formula & space group & method & result \\
\hline
Co$_9$Ni$_2$Se$_2$S$_4$ & P$\bar{6}$2m, hexagonal & ML-r2SCAN & CIELAB lightness 79.1 \\
Sr2GaRuO6 & C2/m & ML-r2SCAN shifted to the HSE06 gap & optical constant n at 589 nm 2.54 \\